According to ML-HSE06, Ge vacancy in NiGe2O3 (P1) (remark: further charges may be stable) has a transition level above valence band (0/-1) of 0.3 eV. According to ML-HSE06 with spin–orbit coupling, AlAs0.3125P0.6875/GaAs0.125P0.875 on GaAs(001) (remark: this method failed a lab check) has a hole barrier from the first layer into the second of -0.5 eV. At the ML-HSE06 level, Ag2RaCoF6 (P21/c) shows a predicted band gap of 3.3 eV. According to an ML model of the study of adsorption in HSE06+D4 (starting from r2SCAN's structures), the (010) surface of Zn12GeSi5O24 (P1) has an adsorption energy of H by HSE06+D4 of 0.3 eV.